Output of a DFT surrogate for real and hypothetical materials (not simulated directly)

ML-r2SCAN predicts that the interface between crystalline Nb₃ScN₄ and a-ZrO₂ (remark: a learned potential made the glass; this method failed a lab check) has an effective workfunction Φ_eff of 3.62 eV.
ML-r2SCAN gives SrMgZn₂Si₂Ge₂P₈ [P1̄] an average linear thermal expansion coefficient at 300 K of 8.1 10⁻⁶/K.
ML-r²SCAN+rVV10 gives a-Ta₀.₈₂Si₀.₁Ti₀.₀₈O₂.₄₁ (remark: a learned potential made the glass) a mass density of 6.74 g/cc.
ML-HSE06+SOC gives In0.25Al0.1875Ga0.5625N/Al0.5Ga0.5N on GaN(0001) (remark: this method failed a lab check) a barrier height for holes going from In₀.₂₅Al₀.₁₈₇₅Ga₀.₅₆₂₅N to Al₀.₅Ga₀.₅N of 0.46 eV.
ML-r²SCAN+rVV10 predicts that vanadium oxytrifluoride [Aem2] has an effective mass of holes of 6.8 m_e.
an ML model of a dielectric-dependent hybrid+SOC predicts that the interface of CaZrₓTi₁₋ₓO₃ (x = 0.25) with SrZrO₃ (substrate: BaZr₀.₂₅Ti₀.₇₅O₃(001)) (remark: this method failed a lab check) has a barrier height for electrons going from CaZr₀.₂₅Ti₀.₇₅O₃ to SrZrO₃ of 1.56 eV.
ML-HSE06+SOC predicts that In0.5Ga0.5P/In0.5Ga0.5Sb on GaAs(001) (remark: this method failed a lab check) has a barrier height for holes going from In₀.₅Ga₀.₅P to In₀.₅Ga₀.₅Sb of -1.71 eV.
ML-r2SCAN gives Mg₂Cd₃TeS₄ [P2₁] a r2SCAN-calculated ε_inf of 5.06.